Estimates, from a fitted model

Each compound, then its ML-estimated index of refraction
LaBiTeSO: 3.57
Sr0.05Pb0.95Se: 5.00
BaAl2Sn2S8: 2.26
Rb2PClO3: 1.53
K2CsGeF6: 1.40
LiBi0.98Sr0.02TeO: 3.42
Nd11V4O26: 2.16
Ba2SbFeO6: 2.19
Na1.98K0.02MgAlF7: 1.35
EuTaS4: 2.89
NH4ZnCl3: 1.62
SiHg2O4: 2.04
K5HgBr4Cl3: 1.63
Lu3VI2O6: 2.17
CaGeMnO4: 1.80
Nd2Ga4O9: 1.95